Machine-learning estimates, not calculations

{"compound": "P6222 TaGe2(10-11) on I4/mmm HfH2(112)", "method": "estimated r2SCAN+rVV10", "ideal work of separation (W_sep) [J/m^2]": 2.59}
{"compound": "C2/m Ni3Sn4(001) on P21/c Ca3WO6(10-1)", "method": "estimated r2SCAN+rVV10", "remark": "this method failed a lab check: work of separation", "ideal work of separation (W_sep) [J/m^2]": 1.01}
{"compound": "hexagonal Tc(101̄0) deposited on MAX-phase Ti₂AlN(101̄0)", "method": "estimated r2SCAN+rVV10", "ideal work of separation (W_sep) [J/m^2]": 2.95}
{"compound": "F-43m GaAs(110) on Cmcm TlI(001)", "method": "estimated r2SCAN+rVV10", "ideal work of separation (W_sep) [J/m^2]": 0.37}
{"compound": "hexagonal NdGa₂(101̄2) deposited on body-centered tetragonal In(001)", "method": "estimated r2SCAN+rVV10", "ideal work of separation (W_sep) [J/m^2]": 1.7}
{"compound": "tetragonal La₂Pd₂O₅(100) deposited on monoclinic ScAl₃N₄(010) [wurtzite (11-20)]", "method": "estimated r2SCAN+rVV10", "ideal work of separation (W_sep) [J/m^2]": 1.28}
{"compound": "cubic LaRh₂(110) deposited on cubic ScS(100)", "method": "estimated r2SCAN+rVV10", "ideal work of separation (W_sep) [J/m^2]": 2.35}
{"compound": "Im-3m Mo(110) on C2/m Pt3Si(10-1)", "method": "estimated r2SCAN+rVV10", "ideal work of separation (W_sep) [J/m^2]": 4.24}